monoclinic AuCr₂HS₄ [Cm], V_Cr center, in the growth that favours it most
functional: ML-r²SCAN with HSE06 band edges
remark: further charges may be stable
formation energy for E_F in the middle of the band gap: 2.18 eV

Ca(001) on a Si₃N₄(10−10) (β-silicon nitride type) substrate
functional: ML-r²SCAN+rVV10
remark: this method failed a lab check
interface separation energy: 2.55 J m-2

monolayer PbI2 on 1T-TaSe2
functional: ML-r²SCAN+rVV10 with HSE06 band edges
remark: this method failed a lab check
n-type Schottky barrier height: 0.73 eV

orthorhombic Y₂(SeO₃)₃ [Pnma]
functional: ML-r2SCAN meta-GGA
static dielectric constant κ: 8.9